Estimated by a model fitted to DFT

Ta2B(001)/PtAs2(100) was studied in ML-r2SCAN+rVV10 (remark: this method failed a lab check: work of separation), where its work of separation (WoS) equals 3.9 J/m².

Pm(0001)/Ti8C5(0001) was studied in ML-r2SCAN+rVV10, where its work of separation (WoS) equals 3.4 J/m².